# Machine-learning estimates for known or invented materials

BL SiAsSe; ML-r²SCAN+rVV10 (remark: this method failed a lab check); separation energy per unit area 0.262 J m⁻²
monolayer ZrSe3 on Nb2CS2; ML-r²SCAN+rVV10 with HSE06 band edges (remark: this method failed a lab check); barrier height Φ_Bn 0.94 eV
Ru3Ni/a-HfSiO4 interface; ML-r²SCAN (remark: a learned potential made the glass); work of adhesion W_ad for rigid separation 1.09 J m⁻²
Bi3Pt3Sr (0001) surface (P6_3/m); ML-RPBE; DFT-RPBE OOH adsorption energy 3.14 eV
CdCl2 (P4_2/mnm); ML-r²SCAN; static dielectric constant κ 7.7
PdGa5 on β-Ga2O3(001); ML-r²SCAN; interface energy per unit area 0.93 J m⁻²
ordered W0.5Mo0.5Se2 (Cmm2), Co-on-Mo substitution (Co_Mo), in the growth that favours it most; ML-r²SCAN+rVV10 with HSE06 band edges (remark: further charges may be stable); formation energy for E_F in the middle of the band gap 1.89 eV
C6H5F (P4_32_12), B-on-C substitution (B_C), in the growth that favours it most; ML-r²SCAN with HSE06 band edges (remark: further charges may be stable); formation energy for E_F in the middle of the band gap 2.69 eV